According to ML-r2SCAN + SOC, Ca(N2H5)2(SO4)2 in No. 2 has a r²SCAN bandgap including SOC of 6.09 eV.
According to ML-r2SCAN + SOC, FrCaCoH6 (francium calcium cobalt hydride) in No. 216 has a r²SCAN bandgap including SOC of 2.30 eV.
At the ML-r2SCAN + SOC level, Mg2CaBr6 (magnesium calcium bromide) in No. 128 shows a r²SCAN bandgap including SOC of 4.82 eV.
According to ML-r2SCAN + SOC, (C6H10N2)(IO4)2 in P-1 has a r²SCAN bandgap including SOC of 3.56 eV.
According to ML-r2SCAN + SOC, olivine-type Mg2SnS4 has a r²SCAN bandgap including SOC of 2.59 eV.
According to ML-r2SCAN + SOC, RbNa2ScBeS5 in No. 63 has a r²SCAN bandgap including SOC of 1.93 eV.
At the ML-r2SCAN + SOC level, RbGd(SeO3)(SeO4) in No. 166 shows a r²SCAN bandgap including SOC of 4.60 eV.
At the ML-r2SCAN + SOC level, KLiNb2O4 (potassium lithium niobium oxide) in No. 194 shows a r²SCAN bandgap including SOC of 1.71 eV.
At the ML-r2SCAN + SOC level, SrTiGe3O9 in P-6c2 shows a r²SCAN bandgap including SOC of 3.72 eV.
At the ML-r2SCAN + SOC level, NaHgRhF6 (sodium mercury rhodium fluoride) in No. 149 shows a r²SCAN bandgap including SOC of 1.55 eV.
According to ML-r2SCAN + SOC, K2Li2ZrS4 in I-42m has a r²SCAN bandgap including SOC of 3.35 eV.
According to ML-r2SCAN + SOC, LuSc9In2C6Se4S2 in P-1 has a r²SCAN bandgap including SOC of 0.27 eV.